formula & symmetry & system & method & remark & result \\
\hline
Sc$_{4}$H$_{31}$C$_{22}$N$_{6}$O$_{7}$F & P2$_{1}$, monoclinic & - & ML-HSE06 hybrid DFT & - & predicted band gap 4.69 eV \\
hafnium titanate & P3$_{2}$, trigonal & - & ML-r2SCAN+U and HSE06 & - & static dielectric constant 28.3 \\
PdNdC$_{2}$ & Cmcm, orthorhombic & - & ML-r2SCAN meta-GGA & - & phonon-limited resistivity at 300 K 39.6 μΩ cm \\
Y3Ga5O12 & Ia-3d & Ga on Y's site, in the growth that favours it most & ML-r2SCAN with HSE06 band edges & further charges may be stable & formation energy with Fermi level in mid gap 1.81 eV \\
a-Te-Ta-P-Se (34 at.% Ta, 22 at.% P and 5 at.% Se, balance Te) & - & - & ML-r2SCAN+rVV10 & a learned potential made the glass & density 7.95 g/cm³ \\
SrGa2Se3S & Ama2 & - & ML-r2SCAN meta-GGA & - & predicted band gap 2.59 eV \\
NbRh$_{3}$ on a CdSe(10$\bar{1}$0) substrate & - & - & ML-r2SCAN meta-GGA & - & interface energy 1.08 J/m² \\
wadeite (ZrK$_{2}$Si$_{3}$O$_{9}$) & - & substitutional Al on the Zr site (Al$_\text{Zr}$), in the growth that favours it most & ML-r2SCAN with HSE06 band edges & further charges may be stable & formation energy with Fermi level in mid gap 0.15 eV \\
Po$_{3}$P$_{3}$RhBr$_{5}$Cl & P3m1, trigonal & - & ML-r2SCAN+rVV10 & - & hole mass 1.27 m_e \\
KAs$_{3}$S$_{5}$Cl$_{4}$ & P2$_{1}$/m, monoclinic & - & ML-r2SCAN+rVV10 & - & hole mass 3.6 m_e \\
amorphous tantalum silicon hafnium oxide (Ta$_{0.44}$Si$_{0.4}$Hf$_{0.16}$O$_{2.22}$) & - & - & ML-r2SCAN with HSE06's shift & a learned potential made the glass; this method failed a lab check & predicted Tauc gap 5.07 eV \\
a-Te-Ta-Se (35 at.% Ta and 14 at.% Se, balance Te) & - & - & ML-r2SCAN+rVV10 & a learned potential made the glass & Young's modulus 37.8 GPa \\
ZrGa$_{2}$ on a Ga$_{2}$AsP(001) substrate & - & - & ML-r2SCAN with HSE06 band edges & this method failed a lab check & electron barrier 0.92 eV \\
Be$_{3}$Rh on top of Al$_{2}$O$_{3}$ & - & - & ML-r2SCAN meta-GGA & a learned potential made the glass & unrelaxed work of separation 2.96 J/m² \\
amorphous tantalum yttrium zirconium oxide (Ta$_{0.58}$Y$_{0.32}$Zr$_{0.1}$O$_{2.13}$) & - & - & ML-r2SCAN+rVV10 & a learned potential made the glass & formation energy -3.37 eV/atom \\
Nb$_{2}$TiC$_{3}$ & C2/m, monoclinic & - & ML-r2SCAN meta-GGA & - & phonon-limited resistivity at 300 K 21.4 μΩ cm \\
Hf$_{2}$CO & Fd$\bar{3}$m, cubic & (111) facet & ML-r2SCAN meta-GGA & - & surface energy 1.80 J/m2 \\
In$_{12}$PtY$_{4}$ & Im$\bar{3}$m, cubic & - & ML-r2SCAN meta-GGA & - & bulk modulus 70 GPa \\
a-As-Se (46 at.% Se, balance As) & - & - & ML-HSE06 hybrid DFT & a learned potential made the glass & predicted gap without tail states 2.04 eV \\
Ba6MgCo2Pd9O18 & P1 & - & ML-HSE06 hybrid DFT & - & electronic permittivity 5.38 \\
Mn2Fe5Al & P4/mmm & (113) surface & ML-r2SCAN meta-GGA & - & surface energy 2.22 J/m2 \\
Hg$_{7}$Ti$_{6}$N$_{3}$ & Fmmm, orthorhombic & - & ML-r2SCAN meta-GGA & - & plasma frequency 3.45 eV \\
Ca2Ga & Pnma & - & ML-r2SCAN meta-GGA & - & shear modulus 16.1 GPa \\
TiIr$_{3}$ on a Si(001) substrate & - & - & ML-r2SCAN with HSE06 band edges & this method failed a lab check & electron barrier 0.55 eV \\